Surrogate-model predictions

rhombohedral perovskite LaAlO3, defect pair of a Fe dopant on a La site and a Ta dopant on an Al site
functional: estimated hybrid DFT (HSE06)
binding energy (energy cost of separating the pair) for Fe_La²⁻ + Ta_Al¹⁺ ⇌ (Fe_La–Ta_Al)¹⁻: 1.05 eV

zinc-blende AlAs (F-43m), defect pair of As on the Al site and a Se dopant on an As site
functional: ML-estimated hybrid DFT (HSE06)
binding energy (energy cost of separating the pair) for As_Al⁰ + Se_As¹⁺ ⇌ (As_Al–Se_As)¹⁺: 0.65 eV

wurtzite ZnO (P6_3mc), defect pair of H at an interstitial site and Ni at an interstitial site
functional: surrogate hybrid DFT (HSE06)
binding energy (energy cost of separating the pair) for Fermi level at the conduction band minimum: 0.25 eV

4H-SiC (P63mc), As on Si's site next to Zr on Si's site
functional: estimated hybrid DFT (HSE06)
binding energy (energy cost of separating the pair) for Fermi level in the middle of the gap: 0.01 eV

zinc-blende GaAs (F-43m), defect pair of a Sn dopant on a Ga site and a Zr dopant on a Ga site
functional: surrogate hybrid DFT (HSE06)
binding energy (energy cost of separating the pair) for Fermi level at the valence band maximum: -0.27 eV

m-ZrO2, defect pair of a Cd dopant on a Zr site and F at an interstitial site
functional: estimated hybrid DFT (HSE06)
binding energy (energy cost of separating the pair) for neutral pair from neutral constituents: 1.16 eV

ordered Hf0.5Zr0.5O2 (Pc), defect pair of a Mg dopant on a Zr site and a Zn dopant on a Zr site, ordered alloy phase
functional: estimated hybrid DFT (HSE06)
binding energy (energy cost of separating the pair) for Mg_Zr¹⁺ + Zn_Zr⁰ ⇌ (Mg_Zr–Zn_Zr)¹⁺: 1.24 eV

diamond (C), defect pair of a P substitutional and Fe at an interstitial site
functional: estimated hybrid DFT (HSE06)
binding energy (energy cost of separating the pair) for P_C⁰ + Fe_i¹⁻ ⇌ (P_C–Fe_i)¹⁻: 2.44 eV

monoclinic HfO2 (P21/c), Be on Hf's site next to Ti on Hf's site
functional: surrogate hybrid DFT (HSE06)
binding energy (energy cost of separating the pair) for Be_Hf²⁻ + Ti_Hf²⁻ ⇌ (Be_Hf–Ti_Hf)⁴⁻: -0.53 eV

CaF2 (Fm-3m), Be on Ca's site next to Hf on Ca's site
functional: estimated hybrid DFT (HSE06)
binding energy (energy cost of separating the pair) for Be_Ca¹⁺ + Hf_Ca²⁺ ⇌ (Be_Ca–Hf_Ca)³⁺: -0.14 eV

2H-MoS2, defect pair of a Sn dopant on a Mo site and a Zr dopant on a Mo site
functional: estimated hybrid DFT (HSE06)
binding energy (energy cost of separating the pair) for Fermi level at the conduction band minimum: -1.47 eV

anatase TiO2, defect pair of a vacancy on the Ti sublattice and Mn at an interstitial site
functional: ML-hybrid DFT (HSE06)
binding energy (energy cost of separating the pair) for V_Ti⁴⁻ + Mn_i³⁺ ⇌ (V_Ti–Mn_i)¹⁻: 3.1 eV

rutile GeO2 (P42/mnm), As on Ge's site next to interstitial Co
functional: estimated hybrid DFT (HSE06)
binding energy (energy cost of separating the pair) for Fermi level at the conduction band minimum: 1.17 eV

zinc-blende ZnSe (F-43m), vacancy of Se next to interstitial Mn
functional: ML-predicted hybrid DFT (HSE06)
binding energy (energy cost of separating the pair) for V_Se²⁺ + Mn_i⁰ ⇌ (V_Se–Mn_i)²⁺: 1.05 eV

wurtzite GaN (P63mc), Nb on Ga's site next to interstitial N
functional: ML-predicted hybrid DFT (HSE06)
binding energy (energy cost of separating the pair) for Nb_Ga⁰ + N_i¹⁻ ⇌ (Nb_Ga–N_i)¹⁻: 1.52 eV

rutile SnO2 (P42/mnm), Cl on O's site next to interstitial Na
functional: estimated hybrid DFT (HSE06)
binding energy (energy cost of separating the pair) for neutral pair from neutral constituents: -0.25 eV

beta-Ga2O3 (C2/m), Fe on Ga's site next to Sc on Ga's site
functional: estimated hybrid DFT (HSE06)
binding energy (energy cost of separating the pair) for neutral pair from neutral constituents: 0.03 eV

cubic BN, defect pair of a Ta dopant on a B site and a vacancy on the B sublattice
functional: surrogate hybrid DFT (HSE06)
binding energy (energy cost of separating the pair) for Ta_B¹⁺ + V_B³⁻ ⇌ (Ta_B–V_B)²⁻: 3.67 eV

CuAu-I ordered In0.5Ga0.5As, defect pair of a Re dopant on an In site and a Zr dopant on an In site, ordered alloy phase
functional: surrogate hybrid DFT (HSE06)
binding energy (energy cost of separating the pair) for Re_In¹⁺ + Zr_In¹⁺ ⇌ (Re_In–Zr_In)²⁺: -0.17 eV

c-Si, defect pair of Be at an interstitial site and Cu at an interstitial site
functional: ML-estimated hybrid DFT (HSE06)
binding energy (energy cost of separating the pair) for neutral pair from neutral constituents: 0.65 eV

HfSiO4 (I4_1/amd), defect pair of a Ti dopant on a Si site and Co at an interstitial site
functional: ML-estimated hybrid DFT (HSE06)
binding energy (energy cost of separating the pair) for neutral pair from neutral constituents: 1.86 eV

theta-Al2O3 (C2/m), defect pair of a Lu dopant on an Al site and a vacancy on the Al sublattice
functional: surrogate hybrid DFT (HSE06)
binding energy (energy cost of separating the pair) for Lu_Al⁰ + V_Al⁰ ⇌ (Lu_Al–V_Al)⁰: 0.49 eV

zinc-blende GaSb, defect pair of a Mg dopant on a Ga site and an O dopant on a Sb site
functional: surrogate hybrid DFT (HSE06)
binding energy (energy cost of separating the pair) for neutral pair from neutral constituents: 1.63 eV

zinc-blende Si0.5Ge0.5 (F-43m), defect pair of a Sn dopant on a Ge site and a Zn dopant on a Ge site, ordered alloy phase
functional: surrogate hybrid DFT (HSE06)
binding energy (energy cost of separating the pair) for Sn_Ge⁰ + Zn_Ge²⁻ ⇌ (Sn_Ge–Zn_Ge)²⁻: -0.01 eV